SbCrTeO₆ — ML-estimated high-frequency permittivity: 4.10
La₅Er₅Ge₂O₁₉ — ML-estimated high-frequency permittivity: 3.52
Ho₀.₇₅Sc₀.₂₅P₅O₁₄ — ML-estimated high-frequency permittivity: 2.61
POF₃ — ML-estimated high-frequency permittivity: 1.86
Nd2S2.76Se0.24 — ML-estimated high-frequency permittivity: 7.6